Predictions of a model fitted to DFT for real and hypothetical materials (not calculations)

At the ML-DFT (r2SCAN) level, tetragonal Ag2LiAsS4 in I-4 shows a CBM effective mass of 0.42 m_e.

According to ML-DFT (r2SCAN), monoclinic Sr3Ge2B6O16 in Cc has a CBM effective mass of 0.63 m_e.

According to ML-r2SCAN+rVV10, orthorhombic Cs12I5Cl5F2 in Cmc21 has a CBM effective mass of 0.44 m_e.

According to ML-HSE06 with spin-orbit coupling where it matters, over all directions, monoclinic Zn2Sn3MoN6 in P21 has a CBM effective mass of 0.64 m_e.

At the ML-r2SCAN+rVV10 level, monoclinic VInGaFeSe6 in Pc shows a CBM effective mass of 5.8 m_e.

At the ML-DFT (r2SCAN) level, monoclinic Sr2RuIO6 in P21/c shows a CBM effective mass of 5.5 m_e.

At the ML-DFT (r2SCAN) level, hexagonal Na3Ca3GaP4 in P63mc shows a CBM effective mass of 0.39 m_e.

According to ML-DFT (r2SCAN), monoclinic FrSiOF3 in P21/c has a CBM effective mass of 0.45 m_e.

At the ML-r2SCAN+U level, trigonal LiBaCrF6 in P-31c shows a CBM effective mass of 24.0 m_e.

According to ML-DFT (r2SCAN), triclinic Y4Hf2GeO12 in P1 has a CBM effective mass of 0.78 m_e.

At the ML-r2SCAN+U level, Cs3SiF6 in Immm shows a CBM effective mass of 0.81 m_e.

According to ML-DFT (r2SCAN), NaW2O5(PO4) in P212121 has a CBM effective mass of 1.15 m_e.

According to ML-r2SCAN+U, NaInWF6 in P-31c has a CBM effective mass of 24.6 m_e.

According to ML-DFT (r2SCAN), monoclinic ordered K0.5Li0.5Zn2BBr2O3 in C2 has a CBM effective mass of 0.45 m_e.

According to ML-r2SCAN+rVV10, trigonal ZnRh2SnO6 in P-3m1 has a CBM effective mass of 0.62 m_e.

According to ML-DFT (r2SCAN), monoclinic Li3AlZn4Ga2TeSe9 in C2/c has a CBM effective mass of 0.212 m_e.